Output of a DFT surrogate for real and hypothetical materials:

With ML-r2SCAN, we obtain for orthorhombic GePd$_{2}$Y$_{2}$ in Immm, #71 a colour parameter L* of 78.
With ML-r2SCAN, we obtain for tetragonal MgPd$_{2}$Sn in P4/mmm, #123 a colour parameter L* of 74.
Calculations on Nb4AuC2Te in P-6m2 with ML-r2SCAN yield a colour parameter L* of 77.
Calculations on hexagonal Pd$_{3}$Sr$_{7}$ in P6$_{3}$mc, #186 with ML-r2SCAN yield a colour parameter L* of 80.
With ML-r2SCAN, we obtain for cubic As$_{2}$CaMgPd$_{2}$Sc$_{2}$ in F$\bar{4}$3m, #216 a colour parameter L* of 68.
With ML-r2SCAN, we obtain for monoclinic Al$_{2}$MnNi$_{2}$Ti$_{3}$ in Pm, #6 a colour parameter L* of 78.
With ML-r2SCAN, we obtain for La5Ir2O2 in P-62m a colour parameter L* of 68.
Calculations on rhombohedral CoCuGa$_{2}$Hf$_{2}$Ir$_{2}$ in R3m, #160 with ML-r2SCAN yield a colour parameter L* of 72.
With ML-r2SCAN, we obtain for hexagonal AgErSi in P$\bar{6}$2m, #189 a colour parameter L* of 74.
With ML-r2SCAN, we obtain for rhombohedral Ge$_{3}$P$_{3}$Pt$_{8}$ in R$\bar{3}$, #148 a colour parameter L* of 79.
Calculations on orthorhombic Au$_{2}$Sn$_{3}$Zn in Cmmm, #65 with ML-r2SCAN yield a colour parameter L* of 91.
With ML-r2SCAN, we obtain for orthorhombic Ga$_{2}$LaZn$_{10}$ in Fmmm, #69 a colour parameter L* of 89.
With ML-r2SCAN, we obtain for Mn2AgS in Cmcm a colour parameter L* of 73.
Calculations on Sr2La18Ir7PdC4 in R-3m with ML-r2SCAN yield a colour parameter L* of 72.
With ML-r2SCAN, we obtain for orthorhombic CaPt$_{4}$Zn$_{2}$ in Cmmm, #65 a colour parameter L* of 80.
Calculations on orthorhombic Ca$_{4}$Ir$_{2}$La$_{6}$Pa$_{15}$Pt$_{3}$ in Pmm2, #25 with ML-r2SCAN yield a colour parameter L* of 83.
With ML-r2SCAN, we obtain for cubic AuIrV$_{6}$ in Pm$\bar{3}$, #200 a colour parameter L* of 85.
Calculations on hexagonal Ga$_{2}$Pd$_{2}$SbSc in P$\bar{6}$m2, #187 with ML-r2SCAN yield a colour parameter L* of 79.
With ML-r2SCAN, we obtain for tetragonal Ag$_{9}$SnZn$_{2}$ in P4/mmm, #123 a colour parameter L* of 93.
With ML-r2SCAN, we obtain for tetragonal Ga$_{5}$RuZr in P4/mmm, #123 a colour parameter L* of 74.
With ML-r2SCAN, we obtain for tetragonal Al$_{3}$Rh$_{4}$Si in I4/mmm, #139 a colour parameter L* of 72.
Calculations on orthorhombic Ir$_{2}$SbSc$_{5}$ in Amm2, #38 with ML-r2SCAN yield a colour parameter L* of 74.
Calculations on tetragonal AlMgPd$_{2}$Sn in P4/nmm, #129 with ML-r2SCAN yield a colour parameter L* of 83.
Calculations on trigonal Au$_{6}$MgSr$_{2}$ in P$\bar{3}$m1, #164 with ML-r2SCAN yield a colour parameter L* of 86.
Calculations on cubic MgSi$_{23}$ in Pm$\bar{3}$n, #223 with ML-r2SCAN yield a colour parameter L* of 67.
With ML-r2SCAN+rVV10, we obtain for Ra3Hg2Sb4 in C2/m a colour parameter L* of 72.
With ML-r2SCAN, we obtain for Si3Ir2Pd5Pt7 in P1 a colour parameter L* of 83.
Calculations on CrMnIrGe in F-43m with ML-r2SCAN yield a colour parameter L* of 74.
With ML-r2SCAN, we obtain for monoclinic Al$_{11}$RhY in C2/m, #12 a colour parameter L* of 88.
With ML-r2SCAN, we obtain for monoclinic Al$_{3}$ErGaPd$_{5}$ in Cm, #8 a colour parameter L* of 79.
With ML-r2SCAN, we obtain for cubic Ba$_{2}$HfMnTe$_{6}$ in Fm$\bar{3}$m, #225 a colour parameter L* of 62.
With ML-r2SCAN, we obtain for monoclinic Mo$_{6}$TaV$_{3}$W$_{2}$ in Cm, #8 a colour parameter L* of 81.